Estimates from a network trained on simulations for real and hypothetical materials

Formula & Symmetry & Method & Hole mass parallel to the c-axis [m₀] \\
\hline
TbSmPu2S7 & Cm, No. 8 & ML-r²SCAN & 1.79 \\
FrNa2BSe3 & Pmmn & ML-r2SCAN+rVV10 & 1.83 \\
ScTaNbO6 & P42nm, No. 102 & ML-r²SCAN & 9.0 \\
Li2CdTiO4 & I-4, No. 82 & ML-r²SCAN & 4.5 \\
SrY2SnO6 & R-3, No. 148 & ML-r²SCAN & 3.4 \\
Sr2SnSe4 & Ama2, No. 40 & ML-r2SCAN+rVV10 & 2.22 \\
K2BeH4 & Pnma, No. 62 & ML-r²SCAN & 4.8 \\
LiNbMoO6 & P-421m & ML-r²SCAN & 5.1 \\
Cs5LiGaPO7 & Imm2 & ML-r²SCAN & 11.4 \\
CoMoSe2S2 & P-3m1, No. 164 & ML-r2SCAN+rVV10 & 2.95 \\
MnFeTaO6 & P42nm, No. 102 & ML-r2SCAN+U & 2.47 \\
Na2SnO4 & R32, No. 155 & ML-r2SCAN+U & 7.4 \\